README: all listed values are machine-learned estimates of what the stated method would give and should not be cited as calculations or measurements. Some random noise has been added.

Q: What is the ML-estimated r²SCAN bulk-to-interface segregation energy for the tungsten digermanide/silicon (001) interface with substitutional S on the Si site (remark: an idealized interface)? A: about -2.2 eV.
The ML-estimated r²SCAN data give the segregation energy (best interface site versus semiconductor bulk, negative values favour pile-up) for interstitial B placed at the Pd5In3-on-germanium (001) interface (remark: an idealized interface) as -2.6 eV.
The best-site segregation energy (interface minus semiconductor interior) for an extra H atom between lattice sites located at the silicon (111)/TaCr2 boundary (remark: an idealized interface), according to ML-estimated r²SCAN, is -1.0 eV.
We consider an extra O atom between lattice sites sitting between the palladium monogermanide film and the germanium (111) surface (remark: an idealized interface), for which the ML-estimated r²SCAN bulk-to-interface segregation energy is about -0.73 eV.
Applied to a single Fe interstitial at the germanium (111) face beneath a layer of trimolybdenum silicide (remark: an idealized interface), ML-estimated r²SCAN gives the segregation energy (negative when the best interface site is more stable than a site inside the semiconductor) as -4.06 eV.
The ML-estimated r²SCAN value of the segregation energy (negative when the best interface site is more stable than a site inside the semiconductor) for N substituting for Ge located at the germanium (111)/TaPd3 boundary (remark: an idealized interface) is -1.66 eV.
Within ML-estimated r²SCAN, the interfacial dopant segregation energy for a single O interstitial at the interface between La3In and silicon (001) (remark: an idealized interface) comes to about -1.4 eV.
As for interstitial Mo at the interface of germanium (001) with an overlayer of Au2Ga (remark: an idealized interface), the dopant segregation energy with ML-estimated r²SCAN comes out at -2.2 eV.
The value we adopt for the ML-estimated r²SCAN bulk-to-interface transfer energy (dopant energy at the best interface site minus that in the semiconductor) of the B_i defect in the interfacial region of PdGa/silicon (111) (remark: an idealized interface) is -2.8 eV.
Q: What is the ML-estimated r²SCAN best-site segregation energy for an extra Au atom between lattice sites at the erbium (hcp)/silicon (001) interface (remark: an idealized interface)? A: -4.5 eV.
ML-estimated r²SCAN puts the dopant segregation energy for Ta at an interstitial site at the interface between LaRh2 and germanium (110) (remark: an idealized interface) at about -2.93 eV.
The short answer is that the ML-estimated r²SCAN bulk-to-interface transfer energy (dopant energy at the best interface site minus that in the semiconductor) for the N_i defect at the germanium (001) face beneath a layer of rhodium germanide (remark: an idealized interface) is -2.00 eV.
For the interface segregation energy (lowest-energy interface site minus semiconductor bulk site) for substitutional P on the Ge site at the zirconium digermanide/germanium (110) interface (remark: an idealized interface), the ML-estimated r²SCAN value is -1.6 eV.
